# Predictions of a model fitted to DFT

Task: estimate the ML-DFT-r2SCAN result for molybdenum dissolved at low concentration in face-centered cubic Rh.
Answer: solution energy relative to the elemental solute -1.04 eV

Q: What does ML-DFT-r2SCAN give for Na3PaPu2N6 (space group C2/m) (temperature: 300)?
A: The average lattice thermal conductivity κL at room temperature without isotope scattering (Boltzmann transport equation, r2SCAN) is 5.6 W/mK.

Task: estimate the ML-r²SCAN+rVV10 result for a Hf3Zr4Sc3Cu2(102) slab (space group P4/mmm).
Answer: work function φ 3.79 eV

Q: What does ML-r²SCAN with hybrid band edges give for the interface between a-Nb0.9Ti0.1O2.45 and 4H-SiC (remark: a learned potential made the glass; this method failed a lab check)?
A: The electron barrier height is -0.20 eV.

Q: What does ML-DFT-r2SCAN give for a GaCo(010) slab (space group Cmcm)?
A: The surface energy per unit area is 1.33 J/m^2.

Q: What does ML-DFT-r2SCAN give for BaAuGe (space group P213)?
A: The plasma energy is 1.77 eV.

Task: estimate the ML-r²SCAN with HSE06 band edges result for Nb2Se3 on ZnO(000-1) (remark: this method failed a lab check).
Answer: Schottky barrier height for electrons 0.70 eV

Q: What does ML-DFT-r2SCAN give for CuY4CoGa2 (space group Pmm2)?
A: The G is 29.5 GPa.